Surrogate-model predictions

Formula; Theory; Remark; Result
hexagonal CdBr2(0001) [4H polytype] with an orthorhombic PtSi(101) overlayer; ML-estimated r2SCAN+rVV10; this method failed a lab check: work of separation; ideal work of separation (W_sep) 0.32 J m⁻²
CuZn(110)/WB(112) (α-MoB structure) stack; ML-estimated r2SCAN+rVV10; this method has passed no lab check, and failed one on pairs that react; separation work 3.2 J m⁻²
rhombohedral GaGeTe(0001) with a cubic Cu2O(111) overlayer; ML-estimated r2SCAN+rVV10; -; ideal work of separation (W_sep) 0.61 J m⁻²
P-3m1 MgI2(0001) on C2/c Ta2O5(100); ML-estimated r2SCAN+rVV10; -; ideal work of separation (W_sep) 0.26 J m⁻²
hexagonal Ta2AlC(0001) with a cubic Cs(100) overlayer; ML-estimated r2SCAN+rVV10; -; ideal work of separation (W_sep) 0.85 J m⁻²
cubic Nb3Sn(110) with a tetragonal V5Si3(110) overlayer; ML-estimated r2SCAN+rVV10; -; ideal work of separation (W_sep) 4.96 J m⁻²
cubic Co2FeAl(100) with a cubic ScAl3(110) overlayer; ML-estimated r2SCAN+rVV10; -; ideal work of separation (W_sep) 4.35 J m⁻²
P63/mmc Zn(0001) on Pm-3m ZrRu(100); ML-estimated r2SCAN+rVV10; -; ideal work of separation (W_sep) 3.67 J m⁻²